Machine-learning estimates, not calculations

We ran surrogate r²SCAN+rVV10 on P63/mmc Ti2AlN (0001) grown on P-3m1 ZrSe2 (0001) (remark: this method failed a lab check: work of separation) and found that its W_sep is 2.25 J/m^2.

We ran surrogate r²SCAN+rVV10 on K(110) on Mo-ended Mo3Si(001) (A15 structure) (remark: this method has passed no lab check, and failed one on pairs that react) and found that its W_sep is 1.02 J/m^2.

When Pnma GeSe (100) grown on Fm-3m KF (100) is calculated with surrogate r²SCAN+rVV10, the W_sep is 0.26 J/m^2.

We ran surrogate r²SCAN+rVV10 on Fd-3m LuIr2 (111) grown on Pnma SnS (100) (remark: this method failed a lab check: work of separation) and found that its W_sep is 1.83 J/m^2.

We ran surrogate r²SCAN+rVV10 on R-3 SbI3 (0001) grown on P63mc ZnS (10-10) [4H polytype] and found that its W_sep is 0.23 J/m^2.

We ran surrogate r²SCAN+rVV10 on I4/m Nb5Te4(110) on Pm-3m TmTl(100) and found that its W_sep is 1.8 J/m^2.

We ran surrogate r²SCAN+rVV10 on I-42d AgGaSe2 (101) grown on C2/c LaNbO4 (22-1) and found that its W_sep is 0.65 J/m^2.

We ran surrogate r²SCAN+rVV10 on R-3m Al4C3(0001) on R-3m Ba3P2O8(0001) and found that its W_sep is 0.41 J/m^2.

We ran surrogate r²SCAN+rVV10 on P4/nmm AgLaOS (001) grown on F-43m TaRuSb (100) and found that its W_sep is 2.03 J/m^2.

We ran surrogate r²SCAN+rVV10 on I-42m Cu2CdSnS4 (001) grown on P63/mmc CuAlO2 (10-10) and found that its W_sep is 0.39 J/m^2.

When Pm-3m PdCu3(100) on Im-3m Ta(110) is calculated with surrogate r²SCAN+rVV10, the W_sep is 4.4 J/m^2.

We ran surrogate r²SCAN+rVV10 on Pm-3m TlBr (110) grown on Pnma Sb2Se3 (101) and found that its W_sep is 0.26 J/m^2.

When P63/mmc MgMoN2(10-10) on R-3m LiRhO2(0001) is calculated with surrogate r²SCAN+rVV10, the W_sep is 1.29 J/m^2.

When Pnma TiSi (110) grown on Pm-3m TlCl (100) is calculated with surrogate r²SCAN+rVV10 (remark: this method failed a lab check: work of separation), the W_sep is 0.77 J/m^2.

We ran surrogate r²SCAN+rVV10 on P6/mmm AlB2(10-12) on I4/mmm TiAl3(001) and found that its W_sep is 3.47 J/m^2.

We ran surrogate r²SCAN+rVV10 on P-3m1 Sb2Te (0001) grown on C2/m NbSb2 (20-1) and found that its W_sep is 0.54 J/m^2.

We ran surrogate r²SCAN+rVV10 on Pd(001) on O-ended PdCoO2(0001) (delafossite structure) (remark: this method has passed no lab check, and failed one on pairs that react) and found that its W_sep is 2.54 J/m^2.

When Pmmn Cu3Al (001) grown on P-6m2 ZrTe (11-20) is calculated with surrogate r²SCAN+rVV10, the W_sep is 1.8 J/m^2.

When Pm-3n Mo3Si (110) grown on F-43m TiNiSn (110) is calculated with surrogate r²SCAN+rVV10 (remark: this method failed a lab check: work of separation), the W_sep is 3.75 J/m^2.

We ran surrogate r²SCAN+rVV10 on Pm-3m TbMg(110) on P63/mmc Co(0001) and found that its W_sep is 3.2 J/m^2.

We ran surrogate r²SCAN+rVV10 on I4/mmm Ca4As2O (001) grown on Fm-3m KCl (100) and found that its W_sep is 0.73 J/m^2.

We ran surrogate r²SCAN+rVV10 on Im-3m Ta (110) grown on Pnma IrSi (010) and found that its W_sep is 4.94 J/m^2.

When Cmcm YGe (001) grown on P6/mmm MgB2 (10-11) is calculated with surrogate r²SCAN+rVV10, the W_sep is 1.73 J/m^2.

We ran surrogate r²SCAN+rVV10 on P63/mmc AgCoO2(10-10) on I4/mmm Sr4P2O(110) and found that its W_sep is 1.01 J/m^2.